Within ML-r²SCAN, the (0001) surface of GdAg3Te3 in R-3 is found to have an ionization potential of 5.3 eV.

Within ML-r²SCAN, CsBaB3O6 in P321 is found to have a shear modulus of 16 GPa.